Machine-learning estimates, not calculations

Compound & Space group & System & Method & Result \\
\hline
4H-SiC & P63mc & Hf on Si's site next to Mg on Si's site & ML-predicted HSE06 hybrid DFT & binding energy (positive if they attract) (between neutral defects) 0.08 eV \\
wurtzite gallium mononitride & - & nearest-neighbor Cl_N–Li_i pair & estimated HSE06 hybrid DFT & binding energy (positive if they attract) (Cl_N(+2) + Li_i(+1) → Cl_N–Li_i(+3)) -0.85 eV \\
InGaZnO4 (indium gallium zinc oxide) & #10 & nearest-neighbor Hf_In–Y_Ga pair, an ordered alloy & ML-estimated HSE06 hybrid DFT & binding energy (positive if they attract) (Fermi level at the valence band's top) 0.08 eV \\
rutile TiO2 & P42/mnm & Sr on Ti's site next to W on Ti's site & ML-predicted HSE06 hybrid DFT & binding energy (positive if they attract) (between neutral defects) 4.76 eV \\